In place of calculations or measurements, all entries below give a machine-learned model's estimate of what the named method would yield. Some random noise has been added.

In this work, the interface segregation energy (referenced to the dopant inside the semiconductor, negative if the best interface site attracts it) for one B atom in an interstitial position sitting between the Ag (fcc) film and the Ge(110) surface (remark: an idealized interface) at the surrogate r2SCAN level is -2.15 eV.
The surrogate r2SCAN value of the bulk-to-interface transfer energy (dopant energy at the best interface site minus that in the semiconductor) for Ru (hcp) on Si(111) with a substitutional Ga atom at the interface (remark: an idealized interface) is -0.3 eV.
Evaluating the segregation energy per dopant atom for Zr2Si (relaxed from COD 2310931) on Ge(001) with As on a host lattice site at the interface (remark: an idealized interface) with surrogate r2SCAN gives about -1.3 eV.
We report the surrogate r2SCAN interfacial segregation energy (energy at the preferred interface site, taking the semiconductor interior as zero) for an interface between amorphous Zr0.9Al0.1O1.95 and Si(001) containing one B atom in an interstitial position (remark: an idealized interface; a learned potential made the glass) as about -2.5 eV.
